ML-r2SCAN+rVV10 gives I41/a CaMoO4(101) on Fm-3m MnS(100) (remark: this method failed a lab check) a work of separation of 0.62 J/m².